Machine-learning estimates for known or invented materials

ML-r2SCAN with HSE06 band edges predicts that substitutional cobalt on the magnesium site in GeMg2P4Sn (space group I-4) (remark: further charges may be stable) has a (-/0) defect level above the top of the valence band of 1.64 eV.
ML-hybrid DFT (HSE06) gives interstitial N in AlN (space group F-43m) (remark: further charges may be stable) a (-/0) defect level above the top of the valence band of 3.11 eV.